Approximate values from a learned model for known or invented materials (not first-principles results).

We ran ML-r²SCAN+rVV10 on NpSb in P4/mmm and found that its lowest plasma frequency is 2.83 eV.